Machine-learning estimates, not calculations

film of monoclinic Ba₂Bi₂O₅(100) on wurtz-stannite copper zinc silicon sulfide (010) | ML-estimated r²SCAN+rVV10 | ideal work of separation (W_sep) 0.68 J/m²
film of cubic PtSn₂(111) on tetragonal pentavanadium trisilicide (101) | ML-estimated r²SCAN+rVV10 | ideal work of separation (W_sep) 2.36 J/m²
film of cubic rubidium chloride (100) on trigonal hafnium disulfide (0001) | ML-estimated r²SCAN+rVV10 | ideal work of separation (W_sep) 0.23 J/m²
film of hexagonal Nb₄AlC₃(0001) on cubic hafnium oxide (111) | ML-estimated r²SCAN+rVV10 (remark: this method failed a lab check: work of separation) | ideal work of separation (W_sep) 1.86 J/m²